Machine-learning estimates, not calculations

## P6222 NbSi2(10-10) on P63/mmc Zr2InN(10-10)
ML-estimated r2SCAN+rVV10 results
work of separation: 2.87 J/m²

## TiAl (101) deposited on Mg-terminated MgB2 (0001)
ML-estimated r2SCAN+rVV10 results
remark: this method has passed no lab check, and failed one on pairs that react
work of separation: 2.39 J/m²

## rhombohedral Ti2O3 (11-20)/tetragonal MgH2 (100) stack
ML-estimated r2SCAN+rVV10 results
remark: this method failed a lab check: work of separation
work of separation: 2.17 J/m²

## cubic HfRu (100)/tetragonal AgAlTe2 (110) stack
ML-estimated r2SCAN+rVV10 results
remark: this method failed a lab check: work of separation
work of separation: 2.48 J/m²

## Cmcm NbB(001) on P3121 Se(10-10)
ML-estimated r2SCAN+rVV10 results
remark: this method failed a lab check: work of separation
work of separation: 2.96 J/m²

## hexagonal SrPd5 (11-21)/tetragonal HfH2 (101) stack
ML-estimated r2SCAN+rVV10 results
work of separation: 2.93 J/m²

## orthorhombic TiB (101)/cubic BaZrO3 (100) stack
ML-estimated r2SCAN+rVV10 results
remark: this method failed a lab check: work of separation
work of separation: 2.31 J/m²

## hexagonal YSi2 (10-10)/orthorhombic SrN6 (011) stack
ML-estimated r2SCAN+rVV10 results
remark: this method failed a lab check: work of separation
work of separation: 0.41 J/m²

## tetragonal TaBO4 (110)/tetragonal K2UO4 (001) stack
ML-estimated r2SCAN+rVV10 results
work of separation: 0.4 J/m²

## Re (0001) deposited on B-terminated NbB2 (0001)
ML-estimated r2SCAN+rVV10 results
remark: this method has passed no lab check, and failed one on pairs that react
work of separation: 5.03 J/m²

## cubic Li (111)/cubic TiC (100) stack
ML-estimated r2SCAN+rVV10 results
work of separation: 1.79 J/m²

## monoclinic SrAl4O7 (110)/rhombohedral RbHoS2 (0001) stack
ML-estimated r2SCAN+rVV10 results
work of separation: 0.32 J/m²

## cubic YAg (111)/rhombohedral PdCoO2 (0001) stack
ML-estimated r2SCAN+rVV10 results
work of separation: 4.79 J/m²

## Pbcn W2C(101) on P63/mmc Ho(0001)
ML-estimated r2SCAN+rVV10 results
work of separation: 4.14 J/m²

## cubic Ho2O3 (100)/cubic Cs2ZrCl6 (100) stack
ML-estimated r2SCAN+rVV10 results
work of separation: 0.61 J/m²

## hexagonal Tm (0001)/tetragonal TiAl (110) stack
ML-estimated r2SCAN+rVV10 results
work of separation: 2.72 J/m²

## cubic YB12 (100)/cubic Ag (111) stack
ML-estimated r2SCAN+rVV10 results
work of separation: 1.84 J/m²

## Fm-3m ScS(100) on Fd-3m Lu2Ti2O7(100)
ML-estimated r2SCAN+rVV10 results
remark: this method failed a lab check: work of separation
work of separation: 1.38 J/m²

## cubic NiAl (110)/cubic Nb3Al2C (100) stack
ML-estimated r2SCAN+rVV10 results
work of separation: 3.41 J/m²

## hexagonal Ti3Al (0001)/trigonal Sb2Te (0001) stack
ML-estimated r2SCAN+rVV10 results
work of separation: 1.7 J/m²

## tetragonal TaNi2 (110)/cubic Na2O (110) stack
ML-estimated r2SCAN+rVV10 results
remark: this method failed a lab check: work of separation
work of separation: 2.18 J/m²

## cubic ScPd3 (110)/cubic InP (110) stack
ML-estimated r2SCAN+rVV10 results
remark: this method failed a lab check: work of separation
work of separation: 2.51 J/m²

## tetragonal NbIr (110)/monoclinic Sr2Ru3O10 (100) stack
ML-estimated r2SCAN+rVV10 results
work of separation: 3 J/m²

## Ag (111) deposited on BaWO4 (101)
ML-estimated r2SCAN+rVV10 results
remark: this method failed a lab check: a work of adhesion's change between two substrates
work of separation: 0.45 J/m²